Task: estimate the ML-HSE06 with spin–orbit coupling result for Mg0.125Zn0.875O/Al0.75Ga0.25N on Cd0.25Zn0.75O(10−10) (remark: this method failed a lab check).
Answer: valence band lineup (Mg₀.₁₂₅Zn₀.₈₇₅O measured from Al₀.₇₅Ga₀.₂₅N) 0.20 eV